Properties predicted by machine learning for materials that may not exist (not first-principles results):

Q: What does ML-HSE06 give for BaYAlSiN4 in I-4, tetragonal?
A: The density is 5.08 g/cm³.

Task: estimate the ML-r2SCAN+U result for Zn2V2O7 in C2/m.
Answer: bulk over shear modulus 3.03

Q: What does ML-r2SCAN give for intermetallic TiNb2Ta in P4/mmm, tetragonal?
A: The elastic constant (C13) is 130 GPa.

Q: What does ML-r2SCAN give for intermetallic Y4MnIr3 in I4/mmm, tetragonal?
A: The spin polarisation at Fermi level is -7 %.